Estimates, from a fitted model

ML-estimated band-gap energy [electron volts]:
K0.05Cs0.95CrF4 (space group P-62m) | 4.0
CdIn₇.₉Al₀.₁Te₁₃ | 1.0
Rb3Na2SnAs3 | 0.76
Pb₀.₈₅Sr₀.₁₅Se | 0.61
Sr₂Zr₇O₁₆ (space group R3̄) | 5.3
NH4Fe(SO4)2 | 3.1
Li₂Sn₀.₈Ge₀.₂PbS₄ | 2.1
BPb6BrO10 | 2.6
Zr₀.₉₆Ti₀.₀₄O₂ | 4.8
Te₀.₉Se₀.₁Pb | 0.26
Al0.58Ga0.42As | 2.1
Au₀.₀₆Ag₁.₉₄MgInF₇ | 4.0
Sr₀.₀₂TiPb₀.₉₈O₃ | 3.6
YO₆ | 1.9
CoAs₀.₉P₀.₁S | 0.52
Bi₃Al₀.₇₅In₄.₂₅S₁₂ | 1.6
NaSbO₂ | 2.8
Y0.998Dy0.002AsO4 | 5.9
CeNaHgS3 | 2.3
Li2Al2GeO6 | 6.5
CeYV2O8 | 2.3
LiFe₀.₁₁Mn₁.₈₉O₄ | 1.2
Os0.15Ru0.85Se2 | 0.9
CdHg₃(SeCl₂)₂ | 2.3
K₃LaZr₂S₈ | 2.3
K₂SeI₂Br₄ | 1.7
Cs2SnI5.5Br0.5 | 1.2
Zn0.6Mg0.4Ga2O4 | 4.7
AgHgAsPbSe4 | 1.3
Cs4HgI6 | 3.3
Ba₀.₈Ca₀.₂I₂H₄O₂ | 4.9
Rb₃CdI₅ | 3.9